Machine-learning estimates, not calculations

{"compound": "β-Ga2O3", "system": "nearest-neighbor pair of niobium at a gallium site and beryllium on the gallium site", "method": "estimated HSE06", "equilibrium binding energy at mid-gap [eV]": 1.11}
{"compound": "rhombohedral LaAlO3", "space_group": "R-3c", "system": "substitutional In on the La site paired with Ga substituting for La at nearest-neighbour distance", "method": "surrogate HSE06", "remark": "shallow levels aren't counted", "energy of the 0/-2 transition above the valence band top [eV]": 4.56}
{"compound": "HfZrO4", "space_group": "Pc", "system": "lithium at a zirconium site next to a N_O substitution, an ordered alloy", "method": "ML-predicted HSE06", "binding energy with the Fermi level at the conduction band's bottom [eV]": -0.79}
{"compound": "zinc-blende InP", "system": "complex of F substituting for P and a vacant P site", "method": "ML-HSE06", "pair binding energy (F_P(0) + v_P(-1) → F_P–v_P(-1)) [eV]": 0.75}
{"compound": "sinoite (Si2N2O)", "system": "defect pair of a Si vacancy and a vanadium interstitial defect", "method": "ML-predicted HSE06", "binding energy (positive if they attract) (Fermi level at the conduction band's bottom) [eV]": 1.3}
{"compound": "zinc-blende SiGe", "system": "Sc atom occupying a Si site beside substitutional C on the Si sublattice, an ordered alloy", "method": "ML-estimated HSE06", "binding energy in the neutral charge state [eV]": 0.24}
{"compound": "A-type La2O3", "system": "Fe on La's site next to Se on O's site", "method": "ML-HSE06", "remark": "shallow levels aren't counted", "transition level above valence band (+6/+4) [eV]": 0.62}
{"compound": "zircon-type ZrSiO4", "system": "nearest-neighbor pair of Mo at a Si site and substitutional Al on the Zr sublattice", "method": "surrogate HSE06", "binding energy (positive if they attract) (Al_Zr(-1) + Mo_Si(-2) → Al_Zr–Mo_Si(-3)) [eV]": -0.07}